Nb(110) in contact with YB6(111) by ML-r2SCAN+rVV10 (remark: this method failed a lab check) → work of separation 3.39 J/m²
Cu(111) on SiO2(001) (α-cristobalite structure) by ML-r2SCAN+rVV10 (remark: this method failed a lab check) → work of separation 1.62 J/m²